Machine-learning estimates, not calculations

With ML-estimated r2SCAN+rVV10, we obtain for SrCaGe(001) [Pnma] covered by MgSiN₂(010) [Pna2₁] an interface separation energy of 1 J/m2.
Calculations on P63/mmc C(0001) on I4/mcm Mo5Si3(100) with ML-estimated r2SCAN+rVV10 yield an interface separation energy of 0.75 J/m2.